These calculated values have been blurred a little, so none is exact

Task: estimate the approximate HSE06 result for a V_O vacancy beside a F atom occupying an O site in orthorhombic Si2N2O.
Answer: pair binding energy for a Fermi level at the valence band's top -1.06 eV

Q: What does approximate HSE06 give for Si at a site normally held by Y immediately neighbouring one Hf atom in place of a host Y atom in C-type Y2O3?
A: The binding energy of the -1 complex is 0.78 eV.

Task: estimate the approximate HSE06 result for the Ca_Hf-In_Hf pair in m-HfO2 (remark: the host may rearrange around Ca_Hf–In_Hf(-1); the host may rearrange around Ca_Hf(0)).
Answer: binding energy associated with Ca_Hf(0) + In_Hf(-1) → Ca_Hf–In_Hf(-1) 0.59 eV

Task: estimate the approximate HSE06 result for the P monovacancy and Cd occupying one Ga site on neighbouring sites in zinc-blende GaP (remark: v_P can rearrange into a lower defect).
Answer: binding energy associated with Cd_Ga(-1) + v_P(-1) → Cd_Ga–v_P(-2) 0.47 eV

Q: What does approximate HSE06 give for a V_B vacancy beside an O atom occupying a N site in c-BN (remark: v_B(-3) may not be converged)?
A: The pair binding energy for a Fermi level at the conduction band's bottom is 3.63 eV.

Task: estimate the approximate HSE06 result for F on O's site next to N on O's site in rock-salt MgO.
Answer: complex binding energy, F_O(+1) + N_O(+1) → F_O–N_O(+2) -0.31 eV

Task: estimate the approximate HSE06 result for a Hf atom occupying a Ge site next to a V_Ge vacancy in α-quartz GeO2 (remark: v_Ge can rearrange into a lower defect).
Answer: charge-conserving binding energy for Hf_Ge(0) + v_Ge(-1) → Hf_Ge–v_Ge(-1) 2.76 eV

Task: estimate the approximate HSE06 result for the nearest-neighbour configuration of an extra F atom between lattice sites and Si on the Ga sublattice in wurtzite GaN (remark: F_i can rearrange into a lower defect).
Answer: binding energy (positive if they attract) (Si_Ga(+1) + F_i(-1) → Si_Ga–F_i(0)) 0.57 eV

Q: What does approximate HSE06 give for Ge in place of one C atom paired with S replacing a C atom in diamond (C)?
A: The energy released by the reaction Ge_C(0) + S_C(+1) → Ge_C–S_C(+1) is -0.21 eV.

Task: estimate the approximate HSE06 result for the nearest-neighbour configuration of one Sc atom in place of a host Al atom and the O_N substitutional defect in wurtzite AlN.
Answer: binding energy with the Fermi level at the conduction band's bottom 0.55 eV

Task: estimate the approximate HSE06 result for the Cl_O-Na_Zn pair in wurtzite ZnO [P63mc] (remark: a level of Na_Zn may be missing).
Answer: binding energy (positive if they attract) (Fermi level at mid-gap) 0.1 eV

Q: What does approximate HSE06 give for yttrium at a calcium site next to a F_i interstitial in fluorite CaF2?
A: The binding energy (positive if they attract) (Fermi level at mid-gap) is 0.51 eV.

Q: What does approximate HSE06 give for F in place of one O atom paired with substitutional N on the O sublattice in monoclinic ZrO2 [P21/c] (remark: F_O–N_O(+5) may not be converged)?
A: The binding energy (positive if they attract) (F_O(+1) + N_O(+4) → F_O–N_O(+5)) is -0.65 eV.

Q: What does approximate HSE06 give for the C_Si substitutional defect with a single H interstitial as its nearest neighbour in 4H-SiC?
A: The binding energy with the Fermi level at mid-gap is 1.27 eV.

Task: estimate the approximate HSE06 result for Cl replacing a Se atom paired with a Cl atom occupying a Se site in 2H-WSe2.
Answer: binding energy (positive if they attract) (Cl_Se(0) + Cl_Se(0) → Cl_Se–Cl_Se(0)) 0.56 eV

Task: estimate the approximate HSE06 result for the nearest-neighbour pair of one C atom in place of a host S atom and Se occupying one S site in molybdenite (MoS2) [P63/mmc] (remark: C_S–Se_S(-2) has its parts in two layers).
Answer: binding energy (positive if they attract) (C_S(-2) + Se_S(0) → C_S–Se_S(-2)) 0.45 eV

Task: estimate the approximate HSE06 result for Zr on In's site next to a vacancy of O in bixbyite In2O3.
Answer: binding energy (positive if they attract) (Zr_In(+1) + v_O(+1) → Zr_In–v_O(+2)) -0.68 eV

Task: estimate the approximate HSE06 result for N on the O site next to a H atom at an interstitial site in β-Ga2O3.
Answer: binding energy with the Fermi level at the conduction band's bottom 1.54 eV

Q: What does approximate HSE06 give for a nearest-neighbor pair of Ti in place of one Si atom and Al at a Si site in β-Si3N4 [P63/m]?
A: The E_B (neutral) is 0.54 eV.

Q: What does approximate HSE06 give for a complex of a F_O substitution and substitutional Ge on the Al sublattice in α-Al2O3?
A: The binding energy (positive if they attract) (F_O(+1) + Ge_Al(+1) → F_O–Ge_Al(+2)) is -0.74 eV.

Q: What does approximate HSE06 give for Si on the Ga sublattice directly beside the Si-on-As substitution in zinc-blende GaAs?
A: The binding energy (positive if they attract) (Si_As(-1) + Si_Ga(+1) → Si_As–Si_Ga(0)) is 0.33 eV.

Task: estimate the approximate HSE06 result for Pt substituting for Si paired with an extra, interstitial F atom in silicon.
Answer: complex binding energy for total charge -1 1.01 eV

Q: What does approximate HSE06 give for one Y atom in place of a host Zr atom with Ti on the Hf sublattice as its nearest neighbour in Hf0.5Zr0.5O2 in hafnia's polar orthorhombic form, with Hf and Zr in alternate (001) planes?
A: The fixed-charge binding energy for Ti_Hf(0) + Y_Zr(0) → Ti_Hf–Y_Zr(0) is 0.37 eV.

Q: What does approximate HSE06 give for the Nb_Ti substitutional defect with F at a site normally held by O as its nearest neighbour in rutile TiO2 (remark: sensitive to the host's soft mode)?
A: The complex binding energy, F_O(0) + Nb_Ti(+1) → F_O–Nb_Ti(+1) is 0.19 eV.